Learned estimates of DFT results for materials that may not exist (not simulated directly):

crystal & symmetry & method & result \\
\hline
K3EuGa2As2O11 & P-1 & ML-DFT-r2SCAN & electron effective mass 29 mₑ \\
CaAl₄In & F-43m & ML-DFT-r2SCAN & Drude plasma energy ħΩ_p 6.82 eV \\